ML estimates for materials that may not exist (not calculations)

formula & space group & case & functional & remark & result \\
\hline
Al₂CuPSe₂(100) surface & I4̄m2, no. 119 & from the bulk band edges & ML-HSE06 & - & VBM depth below vacuum 5.64 eV \\
GaFe₄Mn & P3̄m1, no. 164 & - & ML-r2SCAN & without LO-TO splitting & highest phonon wavenumber at q = 0 (without LO–TO splitting) 298 cm-1 \\
C₆H₄BrNO₂Pb & C2/c, no. 15 & - & ML-HSE06 & - & estimated band-gap energy 3.69 eV \\
amorphous Se₄₈Ge₄₃Si₉ & - & - & an ML model of a learned potential & - & mass per unit volume 4.36 g/cm³ \\
amorphous Se₆₇Ge₂₃Te₁₀ & - & - & ML-r2SCAN & a learned potential made the glass & static dielectric constant ε0 9.2 \\
amorphous Ge29Sb4Se47S20 & - & - & ML-r2SCAN with HSE06's shift & a learned potential made the glass; this method failed a lab check & estimated optical band gap (Tauc) 1.76 eV \\
Ca16Sn15WO48 & R3 & - & ML-r2SCAN & - & me* 0.40 m_e \\
TcW₅As₁₂ & P1̄, no. 2 & - & ML-r2SCAN & - & modulus of rigidity 101 GPa \\
LuSeO₃I & Pnma, no. 62 & - & ML-HSE06 & - & ion-clamped dielectric constant 3.57 \\
Y2Te2S & R-3m & (0001) surface & ML-r2SCAN+rVV10 & - & VBM depth below vacuum 6.13 eV \\
GdRbSeS & R3m, no. 160 & - & ML-r2SCAN+rVV10 & - & estimated band-gap energy 2.35 eV \\
IrRhCoS₄ & Imma, no. 74 & point defect N_{S} & ML-HSE06 & further charges may be stable & transition level ε(−/0) measured from the VBM 0.32 eV \\
LaOs₂/3C-SiC(110) metal-semiconductor junction & - & - & ML-r2SCAN with HSE06 band edges & this method failed a lab check & electron injection barrier 0.49 eV \\
Zr4Si3Sb5 & P-4m2 & (114) surface & ML-r2SCAN & - & surface energy 1.16 J/m² \\
Au(111)/Ga₂AsP(001) [zincblende (100)] interface, fit 3 & - & - & ML-r2SCAN+rVV10 & this method failed a lab check & ideal work of separation (W_sep) 1.46 J/m² \\
BiGa₄Ag & C2/m, no. 12 & - & ML-r2SCAN & - & enthalpy of formation 0.10 eV/atom \\
Ag₂O(100) with a Ni₃Se₂(101̄1) overlayer & - & - & ML-r2SCAN+rVV10 with HSE06 band edges & this method failed a lab check & electron injection barrier 0.18 eV \\
amorphous SiO₂-Ga₂O₃-WO₃ (molar ratio 90.6:4.2:5.2) & - & - & ML-r2SCAN & a learned potential made the glass & static dielectric constant ε0 4.19 \\
In₃Cd₃Ge₈P₃Se₃S₁₀ & P1̄, no. 2 & at 300 K & ML-r2SCAN+rVV10 & - & kL (no isotope scattering) 2.49 W/(m·K) \\
VH2 on InP(110) & - & - & ML-r2SCAN with HSE06 band edges & this method failed a lab check & electron injection barrier 0.16 eV \\
Pd₇Na₃N₂(0001) surface & R3̄m, no. 166 & - & ML-r2SCAN & - & electron work function 3.08 eV \\
Rh & Fm-3m & dilute Cu solute & ML-r2SCAN & - & enthalpy of solution from the pure element 0.30 eV \\
amorphous Sn67Zn21Ga12 oxide & - & - & ML-r2SCAN & a learned potential made the glass & static dielectric constant ε0 14.4 \\
CaO(110)–Pt(111) interface & - & - & ML-r2SCAN+rVV10 with HSE06 band edges & - & electron injection barrier 2.77 eV \\